Estimates from a network trained on simulations for possibly hypothetical materials

crystal  space group  theory  minimum unscreened ħω_p over polarizations [eV]
La3Sn3IrPt2  P-62m  ML-DFT (r2SCAN)  2.39
CaMnGa4  Pmma  ML-DFT (r2SCAN)  2.83
LaGaAl2  Amm2  ML-DFT (r2SCAN)  2.76
Y2Zn5Ge  Cmcm  ML-DFT (r2SCAN)  2.25
BaPdAu9  P6_3/mmc  ML-DFT (r2SCAN)  3.98
Ga2AsTe  I-42d  ML-r2SCAN+rVV10  3.53
Cs3Na2ScF9  P-3m1  ML-DFT (r2SCAN)  0.12
La4BiAsTe2  P2/m  ML-r2SCAN+rVV10  3.14
LaRhNi  P-6m2  ML-DFT (r2SCAN)  1.61
Mn2Pt5Mg  C2  ML-DFT (r2SCAN)  2.88
Rh3AgZn4  Pmmm  ML-DFT (r2SCAN)  4.46
Mn3Fe8Co9Si4  P-3m1  ML-DFT (r2SCAN)  4.22
YFeRuB2  I-4m2  ML-DFT (r2SCAN)  2.99
Y4AgAu2  R-3m  ML-DFT (r2SCAN)  2.78
Ba6Sr2Ni  Fm-3m  ML-DFT (r2SCAN)  1.99
Ba2NiGe  R3m  ML-r2SCAN+rVV10  1.06
Zr4RhN2  I41/a  ML-DFT (r2SCAN)  2.22
Sc6Mg5Sb  Pnnm  ML-DFT (r2SCAN)  1.94
Mn2Al3Co4AgPt2  R3m  ML-DFT (r2SCAN)  4.55
BTa2Ga2  P4/mbm  ML-DFT (r2SCAN)  3.41
Sc2VCo3  P-3m1  ML-DFT (r2SCAN)  2.90
Mg8Cu2Ir  C2/m  ML-DFT (r2SCAN)  4.77
LaRh4Si3  I-4m2  ML-DFT (r2SCAN)  2.60
Ag8Zn2Ga  C2/m  ML-DFT (r2SCAN)  7.28